Learned estimates of DFT results (not first-principles results):

ML-r2SCAN+U gives AgCuMnO4 (C2/m, No. 12) a hydrostatic pressure coefficient of the energy gap of -4 meV/GPa. ML-DFT (r2SCAN) gives Zr2MoZn (P4/mmm) a lowest plasmon energy ħω_pl of 15.8 eV. ML-DFT (r2SCAN) gives LaY7Pt8C8 (P1, No. 1) a reflectivity at 450 nm of 38.5 %. ML-DFT (r2SCAN) gives Mg5Sc2Mo2Pd4 (Pmmm, No. 47) an interband part of Im ε(ω) at a photon energy of 5 eV of 6.03. ML-r2SCAN+U predicts that BeNiAl4O8 (P4/ncc, No. 130) has a transverse acoustic velocity of 5.64 km s⁻¹. ML-r2SCAN with HSE06 band edges gives fluorine-site sulfur in MgAu2F8 (P21/c, No. 14) (in the growth that favours it most) (remark: further charges may be stable) an energy of formation for net charge -1 with the electron chemical potential at the VBM of 8.88 eV. ML-DFT (r2SCAN) gives PrRuSi2 (Cmcm, No. 63) a bare conduction-electron plasma energy E_p of 4.28 eV. ML-r2SCAN+rVV10 gives Li2Zn3Sn6Sb2As3N7 (P-1, No. 2) a transverse acoustic velocity of 2.25 km s⁻¹. ML-r2SCAN+rVV10 and r2SCAN predicts that Ba5Ca3Te8 (R-3m) has a highest polar longitudinal optical phonon frequency of 187 1/cm. ML-r2SCAN with HSE06 band edges predicts that a hydrogen interstitial in AgMg2AlS4 (I-42m, No. 121) (in the growth that favours it most) (remark: further charges may be stable) has an energy of formation for net charge -1 with the electron chemical potential at the VBM of 4.32 eV. ML-DFT (r2SCAN) gives SrCu2Bi2 (I4/mmm) a magnetization of 0.022 T. ML-DFT (r2SCAN) predicts that Y6ZnCl5 (Cmmm, No. 65) has a −ε_1/ε_2 at 633 nm of 0.18.